Neural-network predictions for known or invented materials (not calculations):

Calculations on the (100) surface of TiBS2 in P4/n (from the bulk band edges) with ML-HSE06 yield an IP of 5.73 eV.

With ML-HSE06, we obtain for the (011) surface of Si2S5 in Cmcm (from the bulk band edges) an IP of 6.63 eV.

Calculations on the Ag2MgGeS4(103) surface in I-4 (from the bulk band edges) with ML-HSE06 yield an IP of 6.93 eV.

With ML-HSE06, we obtain for the Mg6Fe2CoCu4Te10(010) surface in C2/c (from the bulk band edges) an IP of 5.17 eV.